| Compound | Functional | Remark | Ideal work of separation (W_sep) [J m-2] |
|---|---|---|---|
| MoS2(0001) [P63/mmc] on top of AlF3(11-20) [R-3c] | ML-r²SCAN+rVV10 | this method failed a lab check | 0.18 |
| Fm-3m Li3Sb(110) on P63/mmc Tm(0001) | ML-r²SCAN+rVV10 | this method failed a lab check | 1.64 |
| Ccce AuSn4(010) on I4/mmm Sr4As2O(001) | ML-r²SCAN+rVV10 | this method failed a lab check | 0.88 |
| InS(101) [Pnnm] on top of Cu2GeSe3(010) [Cc] | ML-r²SCAN+rVV10 | this method failed a lab check | 0.62 |